Estimated by a model fitted to DFT

{"compound": "Ti3AlN(100) [Pm-3m] deposited on Cr2AlC(0001) [P6_3/mmc]", "method": "ML-estimated r²SCAN+rVV10", "work of separation [J/m²]": 4.34}
{"compound": "TiC(100) [Fm-3m] deposited on ZrMo2(110) [Fd-3m]", "method": "ML-estimated r²SCAN+rVV10", "work of separation [J/m²]": 3.6}
{"compound": "NiAs(10-10) [P6_3/mmc] deposited on RbLuSe2(10-14) [R-3m]", "method": "ML-estimated r²SCAN+rVV10", "remark": "this method failed a lab check: work of separation", "work of separation [J/m²]": 0.51}
{"compound": "Ni2Si(001) [Pnma] deposited on Rh(100) [Fm-3m]", "method": "ML-estimated r²SCAN+rVV10", "work of separation [J/m²]": 4.72}
{"compound": "LaSF(001) [P4/nmm] deposited on RbI(100) [Fm-3m]", "method": "ML-estimated r²SCAN+rVV10", "work of separation [J/m²]": 0.21}
{"compound": "FePt(001) [P4/mmm] deposited on SrSb2O6(10-12) [P-31m]", "method": "ML-estimated r²SCAN+rVV10", "remark": "this method failed a lab check: work of separation", "work of separation [J/m²]": 2.12}
{"compound": "YPd3(111) [Pm-3m] deposited on Sr3V2O8(0001) [R-3m]", "method": "ML-estimated r²SCAN+rVV10", "remark": "this method failed a lab check: work of separation", "work of separation [J/m²]": 1.61}
{"compound": "Co2MnSi(110) [Fm-3m] deposited on Cu2SiSe3(010) [Cc]", "method": "ML-estimated r²SCAN+rVV10", "remark": "this method failed a lab check: work of separation", "work of separation [J/m²]": 1.94}
{"compound": "I41/amd Sn(110) on P-4m2 InGaAs2(100) [zincblende (110)]", "method": "ML-estimated r²SCAN+rVV10", "remark": "this method failed a lab check: work of separation", "work of separation [J/m²]": 0.85}
{"compound": "Fe3C(010) [Pnma] deposited on PrB6(111) [Pm-3m]", "method": "ML-estimated r²SCAN+rVV10", "work of separation [J/m²]": 3.15}
{"compound": "LaOF(001) [P4/nmm] deposited on PbSe(100) [Fm-3m]", "method": "ML-estimated r²SCAN+rVV10", "work of separation [J/m²]": 0.61}
{"compound": "Pm-3m TmIn3(110) on I-42d AgInTe2(110)", "method": "ML-estimated r²SCAN+rVV10", "remark": "this method failed a lab check: work of separation", "work of separation [J/m²]": 1.34}